Learned estimates of DFT results for real and hypothetical materials.

Compound; Method; Remark; εs
glassy Ge43Sb23S34 (at.%); ML-r2SCAN meta-GGA; a learned potential made the glass; 24
glassy SiO2-TiO2 (molar ratio 70:30); ML-r2SCAN meta-GGA; a learned potential made the glass; 6.1
glassy SiO2–Nb2O5–La2O3 (81 mol% SiO2, 13.1 mol% Nb2O5, 6 mol% La2O3); ML-r2SCAN meta-GGA; a learned potential made the glass; 7.4
glassy Al2O3–TiO2–Ta2O5–ZrO2 (69.6 mol% Al2O3, 19.1 mol% TiO2, 4.3 mol% Ta2O5, 7 mol% ZrO2); ML-r2SCAN meta-GGA; a learned potential made the glass; 11
glassy SiO2–MgO–ZrO2 (58 mol% SiO2, 35 mol% MgO, 7 mol% ZrO2); ML-r2SCAN meta-GGA; a learned potential made the glass; 6.9
glassy Bi2O3–SrO–HfO2 (26.6 mol% Bi2O3, 39.2 mol% SrO, 34.2 mol% HfO2); ML-r2SCAN meta-GGA; a learned potential made the glass; 18
glassy In12Si60Se28 (at.%); ML-r2SCAN meta-GGA; a learned potential made the glass; 15
amorphous La86Sc14 oxide; ML-r2SCAN meta-GGA; a learned potential made the glass; 26
amorphous Al54Si30W16 oxide; ML-r2SCAN meta-GGA; a learned potential made the glass; 6.6
amorphous Ga70Hf30 oxynitride with 23% N; ML-r2SCAN meta-GGA; a learned potential made the glass; 15
amorphous Nb61La23Ti16 oxide; ML-r2SCAN meta-GGA; a learned potential made the glass; 24
amorphous Ge54In35Ta11 oxide; ML-r2SCAN meta-GGA; a learned potential made the glass; 11
glassy Al39Te61 (at.%); ML-r2SCAN meta-GGA; a learned potential made the glass; 12
glassy Al2O3–Ta2O5–B2O3 (79 mol% Al2O3, 18 mol% Ta2O5, 3 mol% B2O3); ML-r2SCAN meta-GGA; a learned potential made the glass; 10
glassy GeO2–SiO2–ZnO–TeO2 (51 mol% GeO2, 26 mol% SiO2, 17 mol% ZnO, 6 mol% TeO2); ML-r2SCAN meta-GGA; a learned potential made the glass; 6.6
glassy TiO2–MgO–ZrO2 (57 mol% TiO2, 22 mol% MgO, 21 mol% ZrO2); ML-r2SCAN meta-GGA; a learned potential made the glass; 24
glassy Al2O3–MgO–TiO2 (83.5 mol% Al2O3, 11 mol% MgO, 5.5 mol% TiO2); ML-r2SCAN meta-GGA; a learned potential made the glass; 9
glassy Al2O3–In2O3–TeO2 (41.8 mol% Al2O3, 40 mol% In2O3, 18.2 mol% TeO2); ML-r2SCAN meta-GGA; a learned potential made the glass; 13
amorphous Ti47Nb28La25 oxide; ML-r2SCAN meta-GGA; a learned potential made the glass; 27
glassy In2O3–HfO2–MgO (40.8 mol% In2O3, 46.5 mol% HfO2, 12.7 mol% MgO); ML-r2SCAN meta-GGA; a learned potential made the glass; 17
glassy GeO2–TiO2–MgO–TeO2 (64 mol% GeO2, 20 mol% TiO2, 11 mol% MgO, 5 mol% TeO2); ML-r2SCAN meta-GGA; a learned potential made the glass; 9
glassy SiO2–CaO–Li2O–TiO2 (57 mol% SiO2, 29 mol% CaO, 7.5 mol% Li2O, 6.5 mol% TiO2); ML-r2SCAN meta-GGA; a learned potential made the glass; 8
glassy SiO2–P2O5–Y2O3 (81.7 mol% SiO2, 13.6 mol% P2O5, 4.7 mol% Y2O3); ML-r2SCAN meta-GGA; a learned potential made the glass; 4.6
glassy Al0.92Y0.08O1.33N0.12; ML-r2SCAN meta-GGA; a learned potential made the glass; 10
glassy In2O3–MgO–SiO2 (53.8 mol% In2O3, 30.8 mol% MgO, 15.4 mol% SiO2); ML-r2SCAN meta-GGA; a learned potential made the glass; 14
glassy Zn17C14N11H58 (at.%, 2.380 g/cc); ML-r2SCAN meta-GGA; a learned potential made the glass; 9
glassy HfO2–MgO (92 mol% HfO2, 8 mol% MgO); ML-r2SCAN meta-GGA; a learned potential made the glass; 19
amorphous Si36Y26Al20B18 oxide; ML-r2SCAN meta-GGA; a learned potential made the glass; 8
glassy La2O3–SiO2–HfO2 (70.9 mol% La2O3, 23.9 mol% SiO2, 5.1 mol% HfO2); ML-r2SCAN meta-GGA; a learned potential made the glass; 23
amorphous Mo44Si31Al25 oxide; ML-r2SCAN meta-GGA; a learned potential made the glass; 6.9
glassy SnO2–Ga2O3–ZnO (74.3 mol% SnO2, 9.3 mol% Ga2O3, 16.4 mol% ZnO); ML-r2SCAN meta-GGA; a learned potential made the glass; 14
glassy Hf0.71Mg0.22Al0.07O1.12N0.42; ML-r2SCAN meta-GGA; a learned potential made the glass; 20